Learned estimates of DFT results for real and hypothetical materials

## ZnGa3Al6 [Cmc21]
ML-DFT-r2SCAN results
unscreened plasma frequency: 6.54 eV

## Ce2SrGe2 [C2/c, no. 15]
ML-DFT-r2SCAN results
unscreened plasma frequency: 0.98 eV